Surrogate-model predictions

estimated r2SCAN+rVV10 gives P21/c MoO2(010) on I4/mcm CoSn2(100) an interfacial work of separation of 0.78 J m-2.
estimated r2SCAN+rVV10 gives Fm-3m SrTe(100) on P-3m1 La2O3(0001) an interfacial work of separation of 0.74 J m-2.
estimated r2SCAN+rVV10 gives Pm-3m LaMg(100) grown on Pc Ag2ZnSiS4(010) (remark: this method failed a lab check: work of separation) an interfacial work of separation of 1.85 J m-2.
estimated r2SCAN+rVV10 gives R32 Ni3S2(10-11) grown on P6_3/mmc Nb2AlC(0001) an interfacial work of separation of 3.71 J m-2.